ML estimates for known or invented materials (not calculations)

With ML-HSE06, we obtain for tetragonal BaNd₂NiS₅(101) surface (space group I4/mcm) (from the bulk band edges) (remark: 4f levels left out) an ionization energy of 5.88 eV.

With ML-HSE06, we obtain for monoclinic Rb₃GaAs₂(11-1) surface (space group C2/c) (from the bulk band edges) an ionization energy of 2.69 eV.

Calculations on monoclinic Mg₂Si₂SbP₃(100) surface (space group C2) (from the bulk band edges) with ML-r²SCAN yield an ionization energy of 5.61 eV.

Calculations on rhombohedral NaTbSe₂(0001) surface (space group R-3m) (from the bulk band edges) with ML-r²SCAN+rVV10 (remark: 4f levels left out) yield an ionization energy of 3.39 eV.

With ML-HSE06, we obtain for orthorhombic AgWSbO₆(130) surface (space group Pbcn) (from the bulk band edges) an ionization energy of 7.70 eV.

With ML-r²SCAN, we obtain for orthorhombic Sr₃Ca₂Ti₂Ag₃F₂₁(301) surface (space group Pnma) (from the bulk band edges) an ionization energy of 6.34 eV.

Calculations on monoclinic LuNbO₄(10-1) surface (space group C2/c) (from the bulk band edges) with ML-r²SCAN+U yield an ionization energy of 6.83 eV.

Calculations on the (111) surface of Ho2O3 (space group Ia-3) (from the bulk band edges) with ML-r²SCAN (remark: 4f levels left out) yield an ionization energy of 6.23 eV.

With ML-HSE06, we obtain for the (21-30) surface of KBiHgBr6 (space group P312) (from the bulk band edges) an ionization energy of 7.30 eV.

With ML-HSE06, we obtain for the (01-12) surface of AlAsS4 (space group P3121) (from the bulk band edges) an ionization energy of 7.01 eV.

With ML-r²SCAN, we obtain for the (10-1) surface of Ca3Ge4P6 (space group P21/m) (from the bulk band edges) an ionization energy of 3.73 eV.

With ML-r²SCAN+rVV10, we obtain for the (001) surface of Ba4TeSe2O (space group Imma) (from the bulk band edges) an ionization energy of 4.20 eV.

With ML-HSE06, we obtain for trigonal NiVAsO₆(10-12) surface (space group P-31c) (from the bulk band edges) an ionization energy of 8.69 eV.

Calculations on monoclinic K₂ZrGe₂O₆(001) surface (space group C2/m) (from the bulk band edges) with ML-r²SCAN yield an ionization energy of 3.43 eV.

Calculations on orthorhombic InSb(P₂O₇)₂(010) surface (space group Pna2₁) (from the bulk band edges) with ML-r²SCAN yield an ionization energy of 10.36 eV.

Calculations on tetragonal CaLa₂Zn₂O₆(101) surface (space group I4/mmm) (from the bulk band edges) with ML-r²SCAN yield an ionization energy of 4.23 eV.